These calculated values have been blurred a little, so none is exact

Crystal & Symmetry & Case & Method & Remark & Result \\
\hline
c-silicon & - & Se_Si–Te_Si & approximate HSE & - & ε(+1/0) − E_v 0.85 eV \\
rutile stannic oxide & P4₂/mnm & In_Sn–In_Sn & approximate HSE & - & E_b (In_Sn⁻¹ + In_Sn⁰ → (In_Sn-In_Sn)⁻¹, energy cost of separating the pair) 0.34 eV \\
hafnium dioxide & Pca2₁ & Ti_Hf–Zr_Hf & approximate HSE & - & acceptor ionization energy (0/-1) 3.82 eV \\
monoclinic zirconium oxide & P2₁/c & N_O–Nb_Zr & approximate HSE & - & E_b (E_F at the CBM, energy cost of separating the pair) -0.59 eV \\
rutile titania & - & migration of the Mg interstitial, q = +2 & approximate HSE & - & E_m along [0 0 1] 0.27 eV \\
zinc-blende GaAs & F-43m & Zn on Ga's site next to a vacancy of Ga & approximate HSE & Zn_Ga–v_Ga(0) can rearrange into a lower defect; the host may rearrange around Zn_Ga–v_Ga(0); the host may rearrange around Zn_Ga–v_Ga(-1); Zn_Ga–v_Ga can rearrange into a lower defect & acceptor ionization energy (0/-1) -0.05 eV \\
zinc-blende ZnSe & - & migration of the Mn interstitial, q = +1, unpaired electrons: 4 & approximate HSE & - & migration barrier in all three dimensions 0.94 eV \\
HfSiO4 & I41/amd & Al on Si's site next to a vacancy of O & approximate HSE & - & E_b (Al_Si⁻¹ + v_O⁺¹ → (Al_Si-v_O)⁰, energy cost of separating the pair) 0.94 eV \\
zinc-blende ZnS & - & migration of the Si interstitial, q = +4 & approximate r²SCAN & In r2SCAN a form with the displaced host atom further from the guest, or the host further rearranged, lies up to 0.5 eV below the lowest compact form & migration barrier in all three dimensions 2.09 eV \\
alpha-quartz silicon dioxide & P3₂21 & C_O–Kᵢ & approximate HSE & C_O–K_i(+3) may not be converged; the host may rearrange around C_O–K_i(+3) & E_b (C_O⁺² + Kᵢ⁺¹ → (C_O-Kᵢ)⁺³, energy cost of separating the pair) -1.2 eV \\
wurtzite aluminum nitride & - & O_N–S_N & approximate HSE & - & E_b (O_N⁻¹ + S_N⁺¹ → (O_N-S_N)⁰, energy cost of separating the pair) 1.25 eV \\
3C-silicon carbide & F-43m & N_C–O_C & approximate HSE & - & ε(+2/+1) − E_v 2.11 eV \\
hexagonal La2O3 & P-3m1 & Al on La's site next to N on O's site & approximate HSE & the host may rearrange around Al_La–N_O(+7); Al_La–N_O(+7) may not be converged; Al_La–N_O(+5) may not be converged & E_c − ε(+7/+5) 4.58 eV \\
orthorhombic nickel monosilicide & - & Ni-vacancy-assisted migration of Ni-site Pd & approximate r²SCAN & - & migration barrier in all three dimensions 2.42 eV \\
rutile germanium oxide & P4₂/mnm & N_O–Hᵢ & approximate HSE & N_O–H_i(+4) may not be converged & E_b (N_O⁺³ + Hᵢ⁺¹ → (N_O-Hᵢ)⁺⁴, energy cost of separating the pair) -0.63 eV \\
CaF2 & Fm-3m & La on Ca's site next to interstitial F & approximate HSE & the host may rearrange around La_Ca–F_i(-2); the host may rearrange around La_Ca(-1) & E_b (La_Ca⁻¹ + Fᵢ⁻¹ → (La_Ca-Fᵢ)⁻², energy cost of separating the pair) -0.62 eV \\
zinc-blende SiGe & - & Ga_Si–Ga_Si, an ordered alloy & approximate HSE & - & E_b (Ga_Si⁻¹ + Ga_Si⁻¹ → (Ga_Si-Ga_Si)⁻², energy cost of separating the pair) -0.57 eV \\
corundum (aluminium oxide) & - & C_Al–Si_Al & approximate HSE & C_Al–Si_Al(-3) has rearranged away from the named sites; the host may rearrange around C_Al–Si_Al(-3); C_Al–Si_Al(-4) can rearrange into a lower defect; C_Al–Si_Al(-4) has rearranged away from the named sites; the host may rearrange around C_Al–Si_Al(-4); C_Al–Si_Al(-4) may not be converged & E_c − ε(-3/-4) 0.62 eV \\
wurtzite zinc(II) oxide & - & Mg_Zn–v_Zn & approximate HSE & - & ε(+1/0) − E_v 0.56 eV \\
bixbyite indium sesquioxide & - & Hf_In–Si_In & approximate HSE & - & E_b (E_F at midgap, energy cost of separating the pair) 0.18 eV \\
alpha-gallium(III) nitride & - & F_N–Ge_Ga & approximate HSE & - & E_b (neutral pair from neutral constituents, energy cost of separating the pair) 0.87 eV \\
HZO & Pc & F_O–Sr_Hf, an ordered alloy & approximate HSE & - & E_b (F_O⁺¹ + Sr_Hf⁻² → (F_O-Sr_Hf)⁻¹, energy cost of separating the pair) 0.95 eV \\
monoclinic gallia & - & Zn_Ga–Zr_Ga & approximate HSE & - & ε(+1/0) − E_v 0.79 eV \\
2H-MoS2 & P63/mmc & Cl on S's site next to O on S's site & approximate HSE & - & E_b (Cl_S⁰ + O_S⁰ → (Cl_S-O_S)⁰, energy cost of separating the pair) -0.02 eV \\